Calculated results with some random noise added

According to approximate HSE06, Ge on Ga's site next to N on O's site in beta-Ga2O3 in C2/m (remark: the host may rearrange around Ge_Ga–N_O(+3)) has a +3/+2 thermodynamic level (from VBM) of 1.04 eV.